Rough figures, taken from calculations and perturbed at random

* beta-Ga2O3 (C2/m), Hf on Ga's site next to N on O's site: approximate HSE06 association energy for Hf_Ga(+1) + N_O(-1) → Hf_Ga–N_O(0) 0.05 eV
* corundum (Al2O3), substitutional chlorine on the oxygen sublattice next to chlorine replacing an oxygen atom: approximate HSE06 (remark: the host may rearrange around Cl_O(-1)) binding energy (positive if they attract) (Cl_O(-1) + Cl_O(+1) → Cl_O–Cl_O(0)) 1.68 eV
* quartz (SiO2) (P3221), hafnium substituting for silicon paired with sulfur on the oxygen site: approximate HSE06 (remark: some electrons of Hf_Si–S_O(-2) may be the host's own; the host may rearrange around Hf_Si–S_O(-2)) binding energy at E_F = the conduction band's bottom 1.72 eV
* Hf0.5Zr0.5O2 in hafnia's polar orthorhombic form, with Hf and Zr in alternate (001) planes, La on Hf's site next to Ti on Hf's site: approximate HSE06 association energy for La_Hf(-1) + Ti_Hf(-2) → La_Hf–Ti_Hf(-3) 0.05 eV
* wurtzite GaN, complex of F at a N site and a vacant Ga site: approximate HSE06 0/-1 level, VBM-referenced 1.84 eV
* HfO2 (Pca21), Si on Hf's site next to Ta on Hf's site: approximate HSE06 (remark: some electrons of Si_Hf–Ta_Hf(-6) may be the host's own; Si_Hf–Ta_Hf(-6) may not be converged; some electrons of Si_Hf–Ta_Hf(-7) may be the host's own; Si_Hf–Ta_Hf(-7) may not be converged; the host may rearrange around Si_Hf–Ta_Hf(-6)) ε(-6/-7) measured down from the conduction band edge 0.24 eV
* diamond, Be on the C site paired with an O atom occupying a C site: approximate HSE06 0/-1 thermodynamic level below the CBM 3.6 eV